Estimates for ideal, clean interfaces

Task: estimate the estimated r2SCAN+rVV10 result for P63/mmc La(0001) on Cmcm V2B3(111).
Answer: W_sep 3.1 J m-2

Task: estimate the estimated r2SCAN+rVV10 result for Sc3InN (110) [Pm-3m]/Co2FeAl (110) [Fm-3m].
Answer: W_sep 2.5 J m-2